Surrogate-model predictions for materials that may not exist.

Sr3Ti3O6(BO3)2 (P-62m) by ML-r²SCAN with spin–orbit coupling => r2SCAN-calculated gap including spin-orbit effects 2.63 eV